Estimates only: a machine-learned model predicted what each named method would give, and no value below is a calculation or measurement. Some random noise has been added.

Q: What is the ML-predicted HSE06 neutral-pair binding energy for monolayer MoTe2 containing Be occupying one Te site and an adsorbed N atom as nearest neighbours? A: about 2.7 eV.
For a pair of adjacent defects in GaN (P63mc) comprising a vacancy on the Ga sublattice and Zr on the Ga sublattice, ML-predicted HSE06 gives the pairing energy (isolated neutral defects minus neutral pair, positive if bound) as 2.82 eV.
The predicted binding energy for Na at an interstitial site adjacent to an extra O atom between lattice sites in orthorhombic Si2N2O (remark: all defects neutral), using ML-predicted HSE06, is about 3.4 eV.
Entry for bulk hexagonal BN in which the V_B defect has captured interstitial F: ML-predicted HSE06 pair stabilization energy (energy saved by combining two neutral defects into a neutral complex) = 3.2 eV.
System: a defect pair in hexagonal La2O3 with Sr at a site normally held by La next to the O vacancy; functional: ML-predicted HSE06; neutral-pair binding energy: about 4.14 eV.
Within the ML-predicted HSE06 approximation, the defect-defect binding energy for the first-neighbour pair formed by the O-on-F substitution and the Ru_Ca substitutional defect in fluorite CaF2 (remark: all defects neutral) takes the value 6.5 eV.
Within ML-predicted HSE06, the neutral binding energy (referenced to the two isolated neutral defects, positive if pairing is favoured) for zinc-blende ZnS in which a single Zn vacancy has captured a single Pd interstitial comes to 4.7 eV.
If you need the neutral-state binding energy for an extra vanadium atom between lattice sites directly beside a single Mo interstitial in zinc-blende CdTe, ML-predicted HSE06 gives 3.9 eV.
